Machine-learning estimates, not calculations

K(110) on TaN(001) (rock salt structure)
functional: ML-estimated r²SCAN+rVV10
remark: this method has passed no lab check, and failed one on pairs that react
work of separation: 0.68 J/m²

Ga(010)/VC(001) interface
functional: ML-estimated r²SCAN+rVV10
remark: this method has passed no lab check, and failed one on pairs that react
work of separation: 1.54 J/m²